Estimates for ideal, clean interfaces

compound & functional & remark & work of separation W_sep [J m-2] \\
\hline
CoPt(001) (P4/mmm)/FeNi3(100) (Pm-3m) interface & ML-predicted r2SCAN+rVV10 & - & 4.94 \\
Pd(100) (Fm-3m)/ZnGeAs2(110) (I-42d) interface & ML-predicted r2SCAN+rVV10 & this method failed a lab check: work of separation & 3.02 \\
Fe(110) coating on BaF2(111) (fluorite structure) & ML-predicted r2SCAN+rVV10 & this method failed a lab check: a work of adhesion's change between two substrates & 0.71 \\
Ti2O3(11-20) (R-3c)/TiH2(112) (I4/mmm) interface & ML-predicted r2SCAN+rVV10 & - & 2.3 \\
ScTe(10-10) (P63/mmc)/NiAl(110) (Pm-3m) interface & ML-predicted r2SCAN+rVV10 & - & 0.98 \\
P-62m TaN(10-11) on P63/mmc Ta2GaC(0001) & ML-predicted r2SCAN+rVV10 & - & 4.47 \\
PrB6(111) (Pm-3m)/FeNi(001) (P4/mmm) interface & ML-predicted r2SCAN+rVV10 & - & 3.03 \\
ZnRh2O4(100) (Fd-3m)/PbBrF(001) (P4/nmm) interface & ML-predicted r2SCAN+rVV10 & - & 0.97 \\
ZnO(11-20) (P63mc)/ZnSe(110) (F-43m) interface & ML-predicted r2SCAN+rVV10 & - & 0.8 \\
ZrAl3(001) (I4/mmm)/SiS2(110) (Ibam) interface & ML-predicted r2SCAN+rVV10 & this method failed a lab check: work of separation & 0.6 \\
V3B2(100) (P4/mbm)/SrAs(10-10) (P-62m) interface & ML-predicted r2SCAN+rVV10 & this method failed a lab check: work of separation & 2.36 \\
Yb(111) (Fm-3m)/WSi2(001) (I4/mmm) interface & ML-predicted r2SCAN+rVV10 & - & 2.98 \\
Co(111) (Fm-3m)/Ru2Si(010) (Pnma) interface & ML-predicted r2SCAN+rVV10 & - & 4.49 \\
ZrPtGe(001) (Pnma)/YNi2(111) (Fd-3m) interface & ML-predicted r2SCAN+rVV10 & - & 3.38 \\
Ru(10-11) (P63/mmc)/Na2Se(110) (Fm-3m) interface & ML-predicted r2SCAN+rVV10 & this method failed a lab check: work of separation & 1.37 \\
CuZn(110) coating on RuO2(100) (rutile structure) & ML-predicted r2SCAN+rVV10 & this method has passed no lab check, and failed one on pairs that react & 1.93 \\
Al3Sc(111) coating on YSi(010) (CrB structure) & ML-predicted r2SCAN+rVV10 & this method has passed no lab check, and failed one on pairs that react & 1.81 \\
YP(100) (Fm-3m)/CuS2(100) (Pa-3) interface & ML-predicted r2SCAN+rVV10 & - & 1 \\
IrO2(101) (P42/mnm)/ZrW2(111) (Fd-3m) interface & ML-predicted r2SCAN+rVV10 & - & 5.97 \\
HfRu(111) (Pm-3m)/Sb(0001) (R-3m) interface & ML-predicted r2SCAN+rVV10 & - & 3.04 \\
ZnAl2O4(110) (Fd-3m)/CaSnO3(001) (Pnma) interface & ML-predicted r2SCAN+rVV10 & - & 2.89 \\
Hf2S(0001) (P63/mmc)/KH(100) (Fm-3m) interface & ML-predicted r2SCAN+rVV10 & this method failed a lab check: work of separation & 0.63 \\
Ga(010) coating on Ta-terminated TaN(0001) (tungsten carbide structure) & ML-predicted r2SCAN+rVV10 & this method has passed no lab check, and failed one on pairs that react & 4.02 \\
NdCd(100) (Pm-3m)/Sr2Nb5O9(001) (P4/mmm) interface & ML-predicted r2SCAN+rVV10 & - & 1.88 \\
Ni2B(110) (I4/mcm)/V3Sb(100) (Pm-3n) interface & ML-predicted r2SCAN+rVV10 & - & 4.36 \\
ZrN(100) (Fm-3m)/MgBr2(0001) (P-3m1) interface & ML-predicted r2SCAN+rVV10 & this method failed a lab check: work of separation & 0.6 \\
Co(0001) coating on Ti-terminated TiB2(0001) (aluminium diboride structure) & ML-predicted r2SCAN+rVV10 & this method has passed no lab check, and failed one on pairs that react & 5.27 \\
ScNi2(111) (Fd-3m)/Fe2B(101) (I4/mcm) interface & ML-predicted r2SCAN+rVV10 & - & 3.92 \\
TiN(100) (Fm-3m)/ZrO2(110) (Fm-3m) interface & ML-predicted r2SCAN+rVV10 & this method failed a lab check: work of separation & 1.58 \\
Fm-3m K2PtCl6(110) on P-3m1 Er2O2Se(0001) & ML-predicted r2SCAN+rVV10 & - & 0.35 \\
Nb3B2(100) (P4/mbm)/NaI(100) (Fm-3m) interface & ML-predicted r2SCAN+rVV10 & this method failed a lab check: work of separation & 0.78 \\
MgCu2(100) (Fd-3m)/ZrN(100) (Fm-3m) interface & ML-predicted r2SCAN+rVV10 & - & 1.88 \\